* amorphous Al2O3-TeO2-La2O3 (molar ratio 35:54:10.9): ML-DFT-r2SCAN (remark: a learned potential made the glass) energy of formation -2.52 eV per atom